Machine-learning estimates, not calculations

Within ML-predicted r2SCAN+rVV10, TiSi2(010) (Fddd) grown on hexagonal GaN(10-10) (remark: this method failed a lab check: work of separation) is found to have a work of separation of 1.91 J/m2.

LuS(100) grown on ZnSnP2(100) was studied in ML-predicted r2SCAN+rVV10 (remark: this method failed a lab check: work of separation), where its work of separation equals 1.04 J/m2.

Li3N(10-10) grown on YCuS2(101) was studied in ML-predicted r2SCAN+rVV10, where its work of separation equals 1.08 J/m2.

NbSb2(20-1) grown on trigonal La2O3(01-11) was studied in ML-predicted r2SCAN+rVV10 (remark: this method failed a lab check: work of separation), where its work of separation equals 0.77 J/m2.

Ti3Al(0001) grown on Al5C3N(0001) was studied in ML-predicted r2SCAN+rVV10 (remark: this method failed a lab check: work of separation), where its work of separation equals 2.07 J/m2.

Ni3Ge(111) grown on Ta(100) was studied in ML-predicted r2SCAN+rVV10, where its work of separation equals 4.36 J/m2.

Within ML-predicted r2SCAN+rVV10, SrPd2(111) grown on hexagonal GaN(0001)A (remark: this method failed a lab check: work of separation) is found to have a work of separation of 2.61 J/m2.

P4/nmm HfSiS(001) on P42/nmc ZrO2(001) was studied in ML-predicted r2SCAN+rVV10 (remark: this method failed a lab check: work of separation), where its work of separation equals 2.05 J/m2.

Pm-3m Fe4N(111) on Cmc21 Si2N2O(100) was studied in ML-predicted r2SCAN+rVV10 (remark: this method failed a lab check: work of separation), where its work of separation equals 3.09 J/m2.

Within ML-predicted r2SCAN+rVV10, CoSi2(111) grown on TmAu(111) is found to have a work of separation of 2.85 J/m2.

Fm-3m BaO(100) on R-3m MgB9N(0001) was studied in ML-predicted r2SCAN+rVV10, where its work of separation equals 0.89 J/m2.

Im-3m Li(110) on P63/mmc BaAgP(10-12) was studied in ML-predicted r2SCAN+rVV10 (remark: this method failed a lab check: work of separation), where its work of separation equals 1.12 J/m2.

Na(110) grown on Hf3Te2(001) was studied in ML-predicted r2SCAN+rVV10, where its work of separation equals 0.57 J/m2.

TiGa3(101) grown on LuRh2(111) was studied in ML-predicted r2SCAN+rVV10, where its work of separation equals 3.99 J/m2.

TbTe(100) grown on CrB(111) was studied in ML-predicted r2SCAN+rVV10, where its work of separation equals 1.77 J/m2.

Pm-3m FeCo(110) on R-3m CuGaO2(01-12) was studied in ML-predicted r2SCAN+rVV10 (remark: this method failed a lab check: work of separation), where its work of separation equals 1.83 J/m2.

Within ML-predicted r2SCAN+rVV10, Sm2O2S(01-11) grown on cubic ZrO2(111) is found to have a work of separation of 1.18 J/m2.

Y(0001) in contact with W5Si3(101) was studied in ML-predicted r2SCAN+rVV10 (remark: this method has passed no lab check, and failed one on pairs that react), where its work of separation equals 3.55 J/m2.

Ge2Sb2Te5(0001) grown on MoSe2(0001) was studied in ML-predicted r2SCAN+rVV10, where its work of separation equals 0.27 J/m2.

Within ML-predicted r2SCAN+rVV10, Sr(111) in contact with YSi(111) (remark: this method has passed no lab check, and failed one on pairs that react) is found to have a work of separation of 1.16 J/m2.

Within ML-predicted r2SCAN+rVV10, P4/mcc TaTe4(100) on I4/mcm Mo5Si3(110) is found to have a work of separation of 2.19 J/m2.

Within ML-predicted r2SCAN+rVV10, VP(10-10) grown on NbFeSb(110) (remark: this method failed a lab check: work of separation) is found to have a work of separation of 2.97 J/m2.

Within ML-predicted r2SCAN+rVV10, Nb(110) in contact with HfGeO4(001) (remark: this method failed a lab check: a work of adhesion's change between two substrates) is found to have a work of separation of 2.98 J/m2.

Within ML-predicted r2SCAN+rVV10, Pm-3m ThRh3(110) on Cmcm TaB(010) is found to have a work of separation of 5.72 J/m2.